Rough figures, taken from calculations and perturbed at random

Task: estimate the approximate HSE result for vanadium (V, which isn't a vacancy) on Si's site next to a vacancy of Si in 4H-SiC (P63mc) (remark: vanadium_Si–v_Si(-4) may not be converged; vanadium_Si–v_Si can rearrange into a lower defect).
Answer: (−3/−4) thermodynamic transition level above the valence band edge 3.3 eV

Task: estimate the approximate HSE result for F on O's site next to Sr on Hf's site in HfZrO4 (Pc) (an ordered alloy).
Answer: (−1/−3) thermodynamic transition level above the valence band edge 5.28 eV

Q: What does approximate HSE give for fluorine incorporated on the oxygen sublattice neighboring germanium incorporated on the lanthanum sublattice in A-type La2O3 (remark: a level of F_O(0) may be missing)?
A: The association energy (neutral pair from neutral constituents, > 0 is attractive) is 3.01 eV.

Q: What does approximate HSE give for carbon incorporated on the silicon sublattice neighboring magnesium incorporated on the silicon sublattice in alpha-quartz O2Si (P3_221, no. 154) (remark: the host may rearrange around C_Si–Mg_Si(+1); C_Si–Mg_Si can rearrange into a lower defect; the host may rearrange around Mg_Si(+1); a lower state of Mg_Si(+1) may be missing)?
A: The association energy ((C_Si–Mg_Si)^{+1} from C_Si^{0} + Mg_Si^{+1}, > 0 is attractive) is 1.33 eV.

Task: estimate the approximate HSE result for Mn migration by the interstitial mechanism in InGaZnO4 (P2/m) (ordered crystalline, charge +2, unpaired electrons: 5) (remark: In r2SCAN a form with the displaced host atom further from the guest, or the host further rearranged, lies up to 0.4 eV below the lowest compact form).
Answer: E_m along [0 1 0] 0.75 eV

Q: What does approximate HSE give for carbon incorporated on the oxygen sublattice neighboring the hydrogen interstitial in ferroelectric orthorhombic HfO2 (remark: C_O–H_i(+5) may not be converged; the host may rearrange around C_O(+4))?
A: The association energy ((C_O–H_i)^{+5} from C_O^{+4} + H_i^{+1}, > 0 is attractive) is -0.34 eV.

Task: estimate the approximate HSE result for interstitial beryllium diffusion in rutile GeO2 (charge state +2).
Answer: E_m along [0 0 1] 0.7 eV

Q: What does approximate HSE give for lanthanum incorporated on the zirconium sublattice neighboring a missing oxygen atom in m-O2Zr?
A: The association energy (neutral pair from neutral constituents, > 0 is attractive) is 3.71 eV.

Q: What does approximate HSE give for zinc on a lattice site neighboring the fluorine interstitial in c-Si?
A: The acceptor ionization energy (0/−1) is 0.25 eV.

Q: What does approximate HSE give for carbon incorporated on the boron sublattice neighboring oxygen incorporated on the nitrogen sublattice in h-BN (P6_3/mmc, no. 194)?
A: The (+1/0) thermodynamic transition level above the valence band edge is 2.21 eV.

Task: estimate the approximate r²SCAN result for interstitial cobalt diffusion in anatase O2Ti (charge state +3, unpaired electrons: 2).
Answer: migration energy (E_m) for three-dimensional transport 0.77 eV

Task: estimate the approximate HSE result for fluorine incorporated on the oxygen sublattice neighboring yttrium incorporated on the hafnium sublattice in zircon-type HfO4Si.
Answer: donor ionization energy (+1/0) 6.98 eV

Q: What does approximate HSE give for calcium incorporated on the aluminum sublattice neighboring magnesium incorporated on the aluminum sublattice in alpha-Al2O3?
A: The association energy (neutral pair from neutral constituents, > 0 is attractive) is 0.99 eV.